Neural-network predictions for materials that may not exist

At the ML-r²SCAN+U and HSE06 level, Cu21Mo7PbAu3O32 [P-1] shows a low-frequency dielectric constant of 12.4.
At the ML-r2SCAN level, silicon indium phosphorus oxide glass (In/(Si+In+P) = 0.27, P/(Si+In+P) = 0.19) (remark: a learned potential made the glass) shows a DC dielectric constant of 6.19.
At the ML-r²SCAN with HSE06 band edges level, La on Ag's site in La2AgS4 [P21/c] (remark: further charges may be stable) shows a (1+/0) charge transition level above the VBM of 2.08 eV.
At the ML-HSE06 level, the (0001) surface plane of sodium silver yttrium bromide (NaAg2YBr6) [No. 146] (from the bulk band edges) shows an ionisation energy of 7.46 eV.